Surrogate-model predictions

[ML-predicted DFT (r2SCAN)] rutile germanium(IV) oxide, Se_i migration, 2- charge state: migration barrier = 1.08 eV
[surrogate hybrid DFT (HSE06)] rock salt magnesium monoxide, diffusion of Mg-site Ni via Mg vacancies, neutral charge state: migration barrier = 2.62 eV